Machine-learning estimates for real and hypothetical materials (not simulated directly).

compound  space group  case  method  remark  result
RuMo2F2(011) surface  Pnnm, no. 58  -  ML-r²SCAN  -  workfunction 4.70 eV
Cmcm SrSn(001) on Imma SiB3(010)  -  -  ML-r2SCAN+rVV10  this method failed a lab check  work of separation (WoS) 1.71 J m⁻²
Pd5CuSe8  F-43m, no. 216  neutral Pd vacancy, Pd-rich conditions  ML-r²SCAN  -  defect formation energy 1.36 eV
TePd7  P6_3/mmc, no. 194  -  ML-r²SCAN  -  estimated E_gap 0.00 eV
melt-quenched amorphous 47ZrO2-42HfO2-11SiO2 (mol%)  -  -  ML-r²SCAN  a learned potential made the glass  ε(0) 19.1
Ac4EuO7  Pmn2_1, no. 31  -  ML-r2SCAN and HSE06  -  static dielectric constant ε_0 20.9
BaCaSn2Te2O12  P21  (121) surface  ML-r2SCAN+rVV10  -  specific surface energy 1.33 J m⁻²
bilayer InTeBr  -  -  ML-r2SCAN+rVV10  this method failed a lab check  reversible work of separation per unit interface area 0.203 J m⁻²
hafnium dihydride/silicon(111) Schottky junction  -  -  ML-r²SCAN  -  interfacial energy 0.89 J m⁻²
La2Ge4Sb2Au9  I4/mmm, no. 139  Au and Sb on each other's sites, charge: 0  ML-r²SCAN  -  formation energy of a close antisite pair 0.69 eV
a-Ni31Fe31La19Nb19  -  -  ML-r²SCAN  a learned potential made the glass  formation energy per atom (E_form) 0.05 eV atom⁻¹
TaMgLuSrO6  F-43m, no. 216  -  ML-r²SCAN  -  effective mass of a hole (m*_h) 1.89 m_0